Surrogate-model predictions

At the surrogate r2SCAN+rVV10 level, Hf(0001) on TiSi2(001) (C49 structure) (remark: this method has passed no lab check, and failed one on pairs that react) shows an ideal work of separation (W_sep) of 4.07 J/m^2.
At the surrogate r2SCAN+rVV10 level, ZrGe2(021) [Cmcm] on a Dy(10-10) [P6_3/mmc] substrate shows a separation work of 2.66 J/m^2.